Estimated by a model fitted to DFT

{"compound": "Ir (100) covered by MnPt (001)", "method": "estimated r2SCAN+rVV10", "work of separation [J/m²]": 5.52}